Task: estimate the ML-r2SCAN meta-GGA result for Na$_2$HfF$_6$ (sodium hexafluorohafnate) in P$\bar{3}$m1, no. 164.
Answer: bulk elastic modulus 46 GPa

Task: estimate the ML-r2SCAN meta-GGA result for Cs$_2$PdSeS in Pmn2$_1$, no. 31.
Answer: bulk elastic modulus 26 GPa

Task: estimate the ML-r2SCAN meta-GGA result for Ni$_3$Cu$_2$Al$_5$ in R$\bar{3}$m, no. 166.
Answer: bulk elastic modulus 159 GPa

Q: What does ML-r2SCAN+rVV10 give for C$_5$H$_9$N$_3$ in Pbcn, no. 60?
A: The bulk elastic modulus is 13 GPa.

Task: estimate the ML-r2SCAN meta-GGA result for Zr$_3$Zn$_2$Ge$_3$Cl$_{15}$ in P$\bar{1}$, no. 2.
Answer: bulk elastic modulus 10 GPa

Q: What does ML-r2SCAN meta-GGA give for Mg$_3$Sc$_4$O$_9$ in R3, no. 146?
A: The bulk elastic modulus is 167 GPa.

Q: What does ML-r2SCAN meta-GGA give for MgGa$_3$SiAs$_5$ in C222$_1$, no. 20?
A: The bulk elastic modulus is 69 GPa.

Q: What does ML-r2SCAN meta-GGA give for Rb3V(O2)4 in P-1?
A: The bulk elastic modulus is 28 GPa.